Provenance: each value below was estimated by a machine-learned model emulating the named method, and none was calculated or measured. Some random noise has been added.

According to estimated r²SCAN, the segregation energy per atom (most stable interface position minus a position inside the semiconductor) for Ga on the Si sublattice at the boundary between SiGe(100) and a film of alpha-FeSi2 (remark: an idealized interface) equals -0.18 eV.
Note that the estimated r²SCAN interfacial dopant segregation energy for a single Cu interstitial in the interfacial region of CrGe/Si(111) (remark: an idealized interface) is -1.2 eV.
Estimated r²SCAN | N on a host lattice site at the interface between Ni (fcc) and Si(100) (remark: an idealized interface) | segregation energy (negative when the best interface site is more stable than a site inside the semiconductor) | -2.4 eV
Applied to an extra vanadium atom between lattice sites at the boundary between Si(110) and a film of Ir2Si (Co2Si type) (remark: an idealized interface), estimated r²SCAN gives the interface segregation energy (referenced to the dopant inside the semiconductor, negative if the best interface site attracts it) as -2.2 eV.
System: substitutional Si on the Ge site at the boundary between Ge(100) and a film of a-TiZrO4 (remark: an idealized interface; a learned potential made the glass); functional: estimated r²SCAN; dopant segregation energy (positive if the dopant prefers the semiconductor interior to every interface site): -1.6 eV.
Within estimated r²SCAN, the segregation energy (minimum dopant energy over interface sites minus its energy within the semiconductor) for an interstitial Ti atom at the junction of Nb and Si(110) (remark: an idealized interface) comes to -1.7 eV.
With estimated r²SCAN, the segregation energy (final minus initial energy as the dopant leaves the semiconductor interior for the best interface site) for a single Ru interstitial at the Si(111) face beneath a layer of LaGe (remark: an idealized interface) is -2.09 eV.
The table lists the estimated r²SCAN segregation energy (negative when the best interface site is more stable than a site inside the semiconductor) for a single Cr interstitial at the boundary between Si(111) and a film of Rh (fcc) (remark: an idealized interface) as -1.59 eV.
If you need the dopant segregation energy (positive if the dopant prefers the semiconductor interior to every interface site) for an extra Hf atom between lattice sites sitting between the Zr3Ga2 film and the Si(100) surface (remark: an idealized interface), estimated r²SCAN gives -1.3 eV.
Note that the estimated r²SCAN dopant segregation energy (best interface site relative to the semiconductor interior, negative if the interface is preferred) for a single Nb interstitial sitting between the a-Ga2O3 film and the Si(100) surface (remark: an idealized interface; a learned potential made the glass) is -0.2 eV.
The estimated r²SCAN prediction for the best-site segregation energy of the Cu interstitial at the interface of Ge(110) with an overlayer of Hf5Si3 (remark: an idealized interface) is -1.54 eV.
The estimated r²SCAN result for the interfacial segregation energy (energy at the preferred interface site, taking the semiconductor interior as zero) of Sn on a host lattice site at the plane of contact between Yb and Si(110) (remark: an idealized interface) is -0.8 eV.
Checked the estimated r²SCAN bulk-to-interface transfer energy (dopant energy at the best interface site minus that in the semiconductor) for a substitutional Sb atom at the buried interface of Ru-covered Si(110) (remark: an idealized interface) and got -0.9 eV.
The entry for Be substituting for Si at the Si(100) face beneath a layer of Er (remark: an idealized interface) records the estimated r²SCAN best-site segregation energy (interface minus semiconductor interior) as -2.15 eV.
Entry for Ga on a host lattice site located at the Si(110)/TaC boundary (remark: an idealized interface): estimated r²SCAN dopant segregation energy (positive if the dopant prefers the semiconductor interior to every interface site) = -0.7 eV.
